## Co(0001)/VB(111) (CrB type) interface
ML-r2SCAN+rVV10 results
remark: this method failed a lab check
W_sep: 4.75 J/m2

## I-42d CuGaTe2(110)/F-43m ZnTe(110)
ML-r2SCAN+rVV10 with HSE06 band edges results
VBM of CuGaTe2 relative to ZnTe: 0.44 eV